# Properties predicted by machine learning for real and hypothetical materials

| Formula | Space group | Functional | Spin polarization of the current [%] |
|---|---|---|---|
| NbAlCo₂ | Pmmm | ML-r²SCAN | 81 |
| Ta2NiAg2IrO9 | F-43m | ML-r²SCAN+U | -32 |
| Ti₂NbCu₃ | P4/mmm | ML-r²SCAN | -15 |
| Fe7Rh2Pt | P-1 | ML-r²SCAN | 69 |
| Ag5Fe6Sn | Immm | ML-r²SCAN | 65 |
| ScTiCo₂Sb₂ | Pmn2₁ | ML-r²SCAN | -16 |
| Ta2V3Fe6 | P-1 | ML-r²SCAN | 10 |
| La₄Mg₄CrNi₄Au | Pc | ML-r²SCAN | 1 |
| ScNb₂Mn₉ | R3̄m | ML-r²SCAN | 5 |
| IrNiRhPd | Pmmm | ML-r²SCAN | -10 |
| ScFeGa₃ | Pm3̄m | ML-r²SCAN | 12 |
| MgZrNiRh | F4̄3m | ML-r²SCAN | 10 |